Surrogate-model predictions

ML-predicted HSE06 run on HfZrO₄ in Pc, defect pair of interstitial beryllium and barium at the zirconium position, an ordered alloy finished: pairing energy ((Ba_{Zr}–Beᵢ)⁰ formed from Ba_{Zr}²⁻ + Beᵢ²⁺, energy released on pairing) = 1.02 eV
ML-predicted HSE06 run on InGaZnO₄ in P2/m, defect pair of tantalum at the zinc position and bromine at the oxygen position, an ordered alloy (remark: shallow levels aren't counted) finished: (2+/3+) triple donor level above the valence band = 2.33 eV
estimated HSE06 run on wurtzite ZnO, defect pair of interstitial copper and gallium at the zinc position finished: pairing energy ((Ga_{Zn}–Cuᵢ)²⁺ formed from Ga_{Zn}¹⁺ + Cuᵢ¹⁺, energy released on pairing) = -0.53 eV
estimated HSE06 run on beta-Si₃N₄ in P6₃/m, defect pair of a silicon vacancy defect and arsenic at the silicon position (remark: shallow levels aren't counted) finished: (3−/2−) triple acceptor level above the valence band = 2.76 eV